{"compound": "V3Sb", "space_group": "Pm-3n", "system": "vanadium vacancy migration, path: the easiest", "method": "ML-r2SCAN on a learned potential's paths", "diffusion energy barrier [eV]": 1.2}
{"compound": "ErAu contact on β-Ga2O3(100)", "method": "ML-r2SCAN meta-GGA", "energy per unit interface area [J m-2]": -4.2}
{"compound": "Na2PbAl2O6", "space_group": "R-3", "system": "(0001) facet", "method": "an ML model of the study of adsorption in HSE06 (starting from r2SCAN's structures)", "E_ads of OH (HSE06) [eV]": 2.3}
{"compound": "C9H4N2O4Pb", "space_group": "P2_1/c", "system": "O monovacancy", "method": "ML-r2SCAN with HSE06 band edges", "remark": "further charges may be stable", "charge-state transition level (0/+) referenced to the VBM [eV]": 1.2}
{"compound": "potassium niobate–lead titanate heterointerface on a (001) Ba0.5Pb0.5ZrO3 substrate", "method": "an ML model of a dielectric-dependent hybrid + SOC", "remark": "this method failed a lab check", "valence band offset of KNbO3 with respect to PbTiO3 [eV]": -0.5}
{"compound": "MgNd8CaSb8Te2", "space_group": "P3m1", "method": "ML-r2SCAN meta-GGA", "formation energy per atom [eV per atom]": -1.4}
{"compound": "V3PdO8", "space_group": "Cm", "system": "(110) facet", "method": "an ML model of the study of adsorption in HSE06+D4 (starting from r2SCAN's structures)", "hydrogen adsorption energy E_ads at the HSE06-D4 level [eV]": -1.1}
{"compound": "CaBaCs2Br6", "space_group": "P2_1/c", "method": "ML-HSE06 hybrid DFT", "estimated band gap E_g [eV]": 5.9}
{"compound": "SnTi3C2", "space_group": "P6_3/mmc", "method": "ML-r2SCAN meta-GGA", "room-temperature resistivity [μΩ cm]": 16}
{"compound": "Cu2MoS4 (copper(I) tetrathiomolybdate)", "space_group": "P-42m", "method": "ML-r2SCAN+rVV10", "m_h [mₑ]": 1.2}
{"compound": "CsSmS2", "space_group": "R-3m", "method": "ML-HSE06 hybrid DFT", "optical dielectric constant": 4.5}
{"compound": "La2Pt2Sn", "space_group": "C2/c", "method": "ML-r2SCAN meta-GGA", "remark": "without LO-TO splitting", "ω_max(Γ) [cm^-1]": 156}
{"compound": "Pm-3m NbRh3(110) on Cm ScAl3N4(010) [wurtzite (11-20)]", "method": "ML-r2SCAN+rVV10", "remark": "this method failed a lab check", "interfacial work of separation [J m-2]": 2.6}
{"compound": "Sr3H5Br", "space_group": "Cmcm", "method": "ML-HSE06 hybrid DFT", "optical dielectric constant": 3.7}
{"compound": "SnLiEr", "space_group": "P-62m", "system": "(11-21) facet", "method": "ML-RPBE", "DFT (RPBE) adsorption energy for H* [eV]": -0.7}
{"compound": "Os(0001) on B-ended HfB2(0001) (aluminium diboride structure)", "method": "ML-r2SCAN+rVV10", "remark": "this method failed a lab check", "interfacial work of separation [J m-2]": 5.3}